Estimates, from a fitted model

Table. ML-estimated heat conductivity [W/(m K)].
Cs₂CdSi₃Se₈ [No. 19], 0.55
calcium aluminum telluride (CaAl₂Te₄), 1.14
nickel cobalt tungsten oxide (Ni₀.₉₉Co₀.₀₁WO₄), 4.57
cobalt tin arsenide (CoSnAs₂), 13.0
Ca5Ru2Sb6, 2.08
CsYF4, 1.89
Fe₀.₉₅Co₀.₀₅AsO₄, 5.2
SrAl2HfSe6, 0.82